Machine-learning estimates, not calculations

ML-predicted HSE06 run on monoclinic zirconia, Li-for-Zr substitution next to a Ga-for-Zr substitution (remark: shallow levels aren't counted) finished: charge-state transition level (2-/4-) under the CBM = 3.05 eV